According to ML-r2SCAN+rVV10 with HSE06 band edges, the rhombohedral MgPdF6(01-12)/cubic CaO(100) interface has a ΔEv (MgPdF6 relative to CaO) of -2.77 eV.
According to ML-r2SCAN+rVV10 with HSE06 band edges, the tetragonal SrMoO4(101)/TiO2(101) [P4_2/mnm] interface has a ΔEv (SrMoO4 relative to TiO2) of -1.34 eV.